# Neural-network predictions

| crystal | symmetry | system | functional | remark | result |
|---|---|---|---|---|---|
| cubic Mg2Ge(111) on trigonal SiO2(10-11), coincidence cell 2 | - | - | ML-r2SCAN+rVV10 | this method failed a lab check | work of separation 2.0 J m-2 |
| Sb(0001)–AlF3(10−10) interface | - | - | ML-r2SCAN+rVV10 | this method failed a lab check | work of separation 0.2 J m-2 |
| cubic HfW2(110)/tetragonal YOF(001) stack | - | - | ML-r2SCAN+rVV10 with HSE06 band edges | this method failed a lab check | electron injection barrier 2.6 eV |
| Pd3InAs3 | Pm | (001) surface | ML-r2SCAN+rVV10 | - | E_surf 0.9 J m-2 |